Surrogate-model predictions

film of hexagonal TaB₂(101̄2) on hexagonal TiB₂(101̄2) / ML-predicted r2SCAN+rVV10 / work of separation 7.23 J/m²
R-3c Ga2O3(10-11) on Ia-3 AgSbF6(100) / ML-predicted r2SCAN+rVV10 / work of separation 0.93 J/m²
Pm-3m SrTiO3(110) on P-3m1 Ho2O2Se(01-11) / ML-predicted r2SCAN+rVV10 / work of separation 0.95 J/m²
I41/amd YSi2(001) on I4/mmm Gd2BiO2(103) / ML-predicted r2SCAN+rVV10 / work of separation 1.21 J/m²
film of 1T-PtTe₂(0001) on rhombohedral Bi(0001) / ML-predicted r2SCAN+rVV10 / work of separation 0.41 J/m²
film of hexagonal Tm(101̄0) on anti-K2NiF4-type Ca₄Bi₂O(001) / ML-predicted r2SCAN+rVV10 (remark: this method failed a lab check: work of separation) / work of separation 1.04 J/m²
film of cubic Fe(110) on orthorhombic FeSe₂(001) / ML-predicted r2SCAN+rVV10 (remark: this method failed a lab check: work of separation) / work of separation 2.83 J/m²
film of β-Co(100) on cubic Ba₃SnO(110) / ML-predicted r2SCAN+rVV10 / work of separation 0.95 J/m²
film of orthorhombic PtGe₂(101) on P-Ti₃AlC(100) / ML-predicted r2SCAN+rVV10 / work of separation 2.74 J/m²
film of orthorhombic V₂B₃(010) on NaCl-type NaI(100) / ML-predicted r2SCAN+rVV10 (remark: this method failed a lab check: work of separation) / work of separation 0.64 J/m²
film of orthorhombic V₃B₄(001) on tetragonal AgInS₂(101) / ML-predicted r2SCAN+rVV10 (remark: this method failed a lab check: work of separation) / work of separation 2.23 J/m²
film of rhombohedral Sb₂Te₃(0001) on orthorhombic TlF(100) / ML-predicted r2SCAN+rVV10 / work of separation 0.28 J/m²
film of D019 Ti₃Al(0001) on CsCl-type HoRh(111) / ML-predicted r2SCAN+rVV10 / work of separation 3.68 J/m²
film of monoclinic ZrTe₃(101̄) on cubic Mg₂Si(110) / ML-predicted r2SCAN+rVV10 (remark: this method failed a lab check: work of separation) / work of separation 1.1 J/m²
P63/mmc NbSe2(0001) on P63/mmc Zn(0001) / ML-predicted r2SCAN+rVV10 / work of separation 0.81 J/m²
film of orthorhombic YGe(001) on cubic ZnSe(110) / ML-predicted r2SCAN+rVV10 (remark: this method failed a lab check: work of separation) / work of separation 0.93 J/m²